Predictions of a model fitted to DFT for possibly hypothetical materials:

MgZn2Te3 (magnesium zinc telluride) [Imm2] by ML-HSE06 => estimated bandgap energy 2.56 eV
MgHgSe2 [P-4m2], Er on Hg's site by ML-r2SCAN+rVV10 with HSE06 band edges (remark: further charges may be stable; 4f levels left out) => (+/0) CTL above the VBM 1.51 eV
MgZr4N6 (magnesium zirconium nitride) [C2/m] by ML-HSE06 => estimated bandgap energy 1.72 eV
palladium monotelluride (PdTe) [R3m], (10-10) surface plane by ML-r2SCAN => surface energy γ 0.47 J m-2